ML estimates

HfAl4Ni3Ag11Rh2 in C2/m | ML-r²SCAN | CIELAB lightness L* 80.7
Ga2 Ge1 Hf1 Rh1 in Imm2, orthorhombic | ML-r²SCAN | CIELAB lightness L* 77.8
Ca3 Pt1 Sn2 in P4/mmm, tetragonal | ML-r²SCAN | CIELAB lightness L* 83.5
Al4 Pt1 Sr2 Zr3 in P-4m2, tetragonal | ML-r²SCAN | CIELAB lightness L* 77.3
B2 Os1 Pt3 in C2/m, monoclinic | ML-r²SCAN | CIELAB lightness L* 79.3
Ge1 Ni1 V2 in P2<sub>1</sub>/m, monoclinic | ML-r²SCAN | CIELAB lightness L* 78.5
Ge3 V2 Zr3 in P6<sub>3</sub>/mcm, hexagonal | ML-r²SCAN | CIELAB lightness L* 77.5
Zr3Al2Zn3 in P-62m | ML-r²SCAN | CIELAB lightness L* 78.0
Y3La3Co2Al in P-62m | ML-r²SCAN | CIELAB lightness L* 81.2
Nb1 Ru1 Zn4 in F-43m, cubic | ML-r²SCAN | CIELAB lightness L* 80.3
Al8 Ca3 Sn1 in R3m, rhombohedral | ML-r²SCAN | CIELAB lightness L* 85.6
As1 Sb3 Sc8 Te4 in R-3m, rhombohedral | ML-r²SCAN | CIELAB lightness L* 65.3
N1 Nb2 Ni2 Rh4 in I4/mmm, tetragonal | ML-r²SCAN | CIELAB lightness L* 82.1
Ba2 Eu1 H6 in P4/mmm, tetragonal | ML-r²SCAN | CIELAB lightness L* 41.3
Ag11 Lu1 in I4<sub>1</sub>/amd, tetragonal | ML-r²SCAN | CIELAB lightness L* 92.1
Zr3Tl2C2 in P-3m1 | ML-r²SCAN | CIELAB lightness L* 76.7
Ca2Mn2In in C2/c | ML-r²SCAN | CIELAB lightness L* 80.0
Ge1 Ni3 Sn1 in Pnma, orthorhombic | ML-r²SCAN | CIELAB lightness L* 77.5
BaAlAs2 in Cmcm | ML-r²SCAN+rVV10 | CIELAB lightness L* 62.5
Ag1 In3 Mn1 Ni1 Y3 in P-6, hexagonal | ML-r²SCAN | CIELAB lightness L* 77.2
Ag10 Cr5 Pd2 Ti1 in C2/m, monoclinic | ML-r²SCAN | CIELAB lightness L* 80.3
Ga1 In6 S2 Te3 in C2/m, monoclinic | ML-r²SCAN+rVV10 | CIELAB lightness L* 77.0
SrCaLa2Rh in P4/mmm | ML-r²SCAN | CIELAB lightness L* 77.8
In4 La1 Zn1 in Cmmm, orthorhombic | ML-r²SCAN | CIELAB lightness L* 87.7